# Surrogate-model predictions for known or invented materials (not calculations)

cubic Sr2Pt (Fm-3m, no. 225) | ML-DFT (r2SCAN) | predicted band gap including spin-orbit coupling: 0.00 eV
monoclinic AuZnP (C2/m, no. 12) | ML-hybrid DFT (HSE06) | predicted band gap including spin-orbit coupling: 0.02 eV
tetragonal CaMgBe7N6 (P4/mbm, no. 127) | ML-hybrid DFT (HSE06) | predicted band gap including spin-orbit coupling: 3.93 eV
Sr7CdTa32O88 (P312) | ML-hybrid DFT (HSE06) | predicted band gap including spin-orbit coupling: 4.79 eV
tetragonal Cu3PSe2O2 (P-421m, no. 113) | ML-hybrid DFT (HSE06) | predicted band gap including spin-orbit coupling: 1.29 eV
Ca2Ir3CuP4 (P-4m2) | ML-DFT (r2SCAN) | predicted band gap including spin-orbit coupling: 0.00 eV
triclinic C14H9Cl2N (P-1, no. 2) | ML-r2SCAN+rVV10 | predicted band gap including spin-orbit coupling: 2.74 eV
monoclinic Na2UHfN4 (P2/m, no. 10) | ML-DFT (r2SCAN) | predicted band gap including spin-orbit coupling: 1.05 eV